Approximate values from a learned model (not calculations):

With ML-r2SCAN, we obtain for Co5Ni4B (P4/m, tetragonal) a ħω_p of 4.24 eV. Calculations on NpSc2Ni2Ru (P4/nmm) with ML-r2SCAN yield a ħω_p of 2.94 eV. With ML-r2SCAN, we obtain for LaAg4Zn (F-43m, cubic) a ħω_p of 4.07 eV. Calculations on La2CuPtGa4 (Amm2, orthorhombic) with ML-r2SCAN yield a ħω_p of 3.24 eV.